- CsLaS2 [R-3m]: ML-r2SCAN+rVV10 (remark: without LO-TO splitting) top zone-centre optical mode 252 cm-1